Surrogate-model predictions

crystal, space group, case, functional, remark, result
4H-SiC, P63mc, Se on Si's site next to interstitial C, surrogate HSE06 hybrid DFT, shallow levels aren't counted, (0/-) charge transition level above the VBM 3.03 eV
wurtzite aluminum nitride, -, zirconium-aluminum pair (Zr(Al)–Al(N)), ML-estimated HSE06 hybrid DFT, shallow levels aren't counted, (+/0) charge transition level above the VBM 3.34 eV
2H-MoS2, P63/mmc, Be on Mo's site next to interstitial Cu, ML-HSE06 hybrid DFT, shallow levels aren't counted, (-/2-) charge transition level above the VBM 0.62 eV
c-indium oxide, -, tin-calcium pair (Sn(In)–Ca(In)), surrogate HSE06 hybrid DFT, shallow levels aren't counted, (+/0) charge transition level above the VBM 0.36 eV
diamond cubic silicon, -, germanium-calcium pair (Ge(Si)–Ca(Si)), surrogate HSE06 hybrid DFT, shallow levels aren't counted, (-/2-) charge transition level above the VBM 0.96 eV
α-calcium fluoride, -, beryllium-boron pair (Be(Ca)–B(Ca)), ML-predicted HSE06 hybrid DFT, shallow levels aren't counted, (-/2-) charge transition level above the VBM 8.45 eV
wurtzite GaN, P63mc, Al on Ga's site next to interstitial Co, estimated HSE06 hybrid DFT, shallow levels aren't counted, (2+/+) charge transition level above the VBM 1.34 eV
α-Al2O3, R-3c, Ga on O's site next to Zr on Al's site, surrogate HSE06 hybrid DFT, shallow levels aren't counted, (4+/2+) charge transition level above the VBM 2.31 eV
C, Fd-3m, B on C's site next to interstitial H, ML-estimated HSE06 hybrid DFT, shallow levels aren't counted, (-/2-) charge transition level above the VBM 5.05 eV
polar orthorhombic hafnium oxide, "Pca2₁, orthorhombic", potassium-vacancy pair (Kᵢ–V(O)), ML-predicted HSE06 hybrid DFT, shallow levels aren't counted, (0/-) charge transition level above the VBM 5.01 eV
rutile tin dioxide, "P4₂/mnm, tetragonal", vacancy-zirconium pair (V(Sn)–Zr(Sn)), estimated HSE06 hybrid DFT, shallow levels aren't counted, (0/-) charge transition level above the VBM 1.83 eV
zinc-blende gallium arsenide, -, vacancy-iodine pair (V(Ga)–I(As)), ML-predicted HSE06 hybrid DFT, shallow levels aren't counted, (+/0) charge transition level above the VBM 0.05 eV
HfZrO4, Pc, "Al on Hf's site next to a vacancy of O, an ordered alloy", ML-predicted HSE06 hybrid DFT, shallow levels aren't counted, (2+/+) charge transition level above the VBM 0.68 eV
monoclinic zirconia, "P2₁/c, monoclinic", rhenium-magnesium pair (Re(Zr)–Mg(Zr)), surrogate HSE06 hybrid DFT, shallow levels aren't counted, (-/2-) charge transition level above the VBM 4.11 eV
hexagonal boron nitride, -, vacancy-magnesium pair (V(B)–Mg(B)), surrogate HSE06 hybrid DFT, shallow levels aren't counted, (+/0) charge transition level above the VBM 1.07 eV
α-quartz silica, "P3₂21, trigonal", calcium-boron pair (Ca(Si)–B(Si)), ML-estimated HSE06 hybrid DFT, shallow levels aren't counted, (2+/+) charge transition level above the VBM 0.13 eV
magnesium oxide (MgO), "Fm3̄m, cubic", nitrogen-antimony pair (Nᵢ–Sb(Mg)), estimated HSE06 hybrid DFT, shallow levels aren't counted, (-/2-) charge transition level above the VBM 5.97 eV
hafnium silicate (HfSiO₄), "I4₁/amd, tetragonal", cobalt-vacancy pair (Coᵢ–V(O)), ML-estimated HSE06 hybrid DFT, shallow levels aren't counted, (-/2-) charge transition level above the VBM 6.2 eV
zincite (zinc oxide), -, carbon-barium pair (C(Zn)–Ba(Zn)), ML-HSE06 hybrid DFT, shallow levels aren't counted, (2+/0) charge transition level above the VBM 2.21 eV
rutile GeO2, P42/mnm, C on Ge's site next to Mg on Ge's site, ML-HSE06 hybrid DFT, shallow levels aren't counted, (-/2-) charge transition level above the VBM 1.52 eV
monoclinic gallium oxide, -, nitrogen-molybdenum pair (N(O)–Mo(Ga)), ML-HSE06 hybrid DFT, shallow levels aren't counted, (0/-) charge transition level above the VBM 3.9 eV
sinoite (disilicon dinitride oxide), -, manganese-carbon pair (Mnᵢ–Cᵢ), ML-HSE06 hybrid DFT, shallow levels aren't counted, (3+/2+) charge transition level above the VBM 0.47 eV
rhombohedral lanthanum aluminate, -, vacancy-carbon pair (V(La)–C(O)), ML-predicted HSE06 hybrid DFT, shallow levels aren't counted, (3+/+) charge transition level above the VBM 2.32 eV
sphalerite (zinc sulfide), -, titanium-titanium pair (Ti(Zn)–Ti(Zn)), ML-HSE06 hybrid DFT, shallow levels aren't counted, (3+/2+) charge transition level above the VBM 0.74 eV